Machine-learning estimates, not calculations

* Pm-3m ZrRu(110) on P42/mnm FeF2(101): ML-estimated r²SCAN+rVV10 (remark: this method failed a lab check: work of separation) work per unit area to separate the interface into two free surfaces 2.3 J/m2
* Ag2BaSnSe4(001) (I222)/MoO3(100) (Pnma) stack: ML-estimated r²SCAN+rVV10 work per unit area to separate the interface into two free surfaces 0.31 J/m2
* NbSi2(10-10) (P6_222)/CoPt(001) (P4/mmm) stack: ML-estimated r²SCAN+rVV10 work per unit area to separate the interface into two free surfaces 5.12 J/m2
* TaMoN(001) (P4/nmm)/ZrGe2(001) (Cmcm) stack: ML-estimated r²SCAN+rVV10 work per unit area to separate the interface into two free surfaces 1.58 J/m2